Estimates for ideal, clean interfaces

With ML-predicted r²SCAN+rVV10, we obtain for Pnnm InS(100) on F-43m InSb(110) a work of interfacial separation of 0.25 J/m2.